formula	method	remark	gate threshold voltage shift [V]
amorphous SiO₂/HfO₂ with a mixed-oxide dipole layer (50% Lu, 50% Nb)	ML-DFT-r2SCAN	a learned potential made the glass; this method failed a lab check; the HfO2 is largely crystalline	-0.07